triclinic HfMnO6Sb2 (space group P1, triclinic) / ML-DFT (r2SCAN) (remark: without LO-TO splitting) / top optical phonon: 726 cm-1
cubic O6PrSbSr2 (space group Fm-3m, cubic) / ML-PBEsol+U (remark: without LO-TO splitting) / top optical phonon: 760 cm-1
tetragonal Ag2GaSe4Y (space group I-4, tetragonal) / ML-r²SCAN+rVV10 (remark: without LO-TO splitting) / top optical phonon: 249 cm-1
trigonal Ga2N5Nb7 (space group P31, trigonal) / ML-DFT (r2SCAN) (remark: without LO-TO splitting) / top optical phonon: 622 cm-1
triclinic BiMnO7V2 (space group P-1, triclinic) / ML-r²SCAN+U (remark: without LO-TO splitting) / top optical phonon: 876 cm-1
Cs2BaSiO4 (space group Cmce) / ML-DFT (r2SCAN) (remark: without LO-TO splitting) / top optical phonon: 915 cm-1
hexagonal Ga3Se4Sn (space group P63mc, hexagonal) / ML-r²SCAN+rVV10 (remark: without LO-TO splitting) / top optical phonon: 297 cm-1
rhombohedral Ba3Mn2O8 (space group R-3m, rhombohedral) / ML-r²SCAN+U (remark: without LO-TO splitting) / top optical phonon: 842 cm-1
Ca12MgZn5 (space group Immm) / ML-DFT (r2SCAN) (remark: without LO-TO splitting) / top optical phonon: 206 cm-1
tetragonal CeCoLi2O4 (space group I-42m, tetragonal) / ML-r²SCAN+U (remark: without LO-TO splitting) / top optical phonon: 594 cm-1
hexagonal AcN (space group P63mc, hexagonal) / ML-DFT (r2SCAN) (remark: without LO-TO splitting) / top optical phonon: 345 cm-1
orthorhombic AgAlHg2Te4 (space group Pmn21, orthorhombic) / ML-r²SCAN+rVV10 (remark: without LO-TO splitting) / top optical phonon: 311 cm-1
VGa3 (space group P42/mnm) / ML-DFT (r2SCAN) (remark: without LO-TO splitting) / top optical phonon: 309 cm-1
rhombohedral La8N3O5 (space group R-3m, rhombohedral) / ML-DFT (r2SCAN) (remark: without LO-TO splitting) / top optical phonon: 444 cm-1
La2O2Se (space group P-3m1) / ML-DFT (r2SCAN) (remark: without LO-TO splitting) / top optical phonon: 390 cm-1
monoclinic Cr2CuH2O8 (space group P21/c, monoclinic) / ML-r²SCAN+U (remark: without LO-TO splitting) / top optical phonon: 3689 cm-1